Machine-learning estimates, not calculations

ML-predicted hybrid DFT (HSE06) gives the vacancy-potassium pair (V_O–K_i) in alpha-quartz SiO2 a pairing energy (isolated defects minus complex) for V_O^{×} + K_i^{•} ⇌ (V_O–K_i)^{•} of 0.15 eV. ML-predicted hybrid DFT (HSE06) predicts that the scandium-hydrogen pair (Sc_C–H_i) in 4H-SiC [P63mc, no. 186] has a pairing energy (isolated defects minus complex) for Sc_C^{×} + H_i^{•} ⇌ (Sc_C–H_i)^{•} of 1.5 eV. ML-predicted hybrid DFT (HSE06) predicts that the germanium-strontium pair (Ge_Ti–Sr_Ti) in anatase TiO2 has a pairing energy (isolated defects minus complex) for neutral pair from neutral constituents of 0.41 eV. ML-hybrid DFT (HSE06) predicts that Mo on Ga's site next to Sc on Ga's site in wurtzite GaN [P63mc] has a pairing energy (isolated defects minus complex) for neutral pair from neutral constituents of 0.15 eV.